Surrogate-model predictions

| Formula | Theory | Remark | Work of separation per unit area [J/m^2] |
|---|---|---|---|
| cubic FeNi₃(111) on top of fcc Co(100) | ML-estimated r2SCAN+rVV10 | - | 4.59 |
| Fm-3m Ir(111) on Pm-3m LuPd(100) | ML-estimated r2SCAN+rVV10 | - | 5.02 |
| tetragonal Fe₂B(101) on top of fcc Cu(100) | ML-estimated r2SCAN+rVV10 | - | 3.36 |
| Pmmm KAuO2(010) on Fm-3m BaF2(110) | ML-estimated r2SCAN+rVV10 | - | 0.52 |
| Pnma Ir2Si(001) on R-3m KDyS2(0001) | ML-estimated r2SCAN+rVV10 | this method failed a lab check: work of separation | 0.46 |
| hexagonal Zr₅Ge₃(10-10) on top of NaCl-type HoS(100) | ML-estimated r2SCAN+rVV10 | - | 2.09 |
| tetragonal Ba₂ZnN₂(001) on top of tetragonal Ca₄Sb₂O(001) | ML-estimated r2SCAN+rVV10 | - | 0.67 |
| CsCl-type PrCd(110) on top of hexagonal TaB₂(10-11) | ML-estimated r2SCAN+rVV10 | - | 2.43 |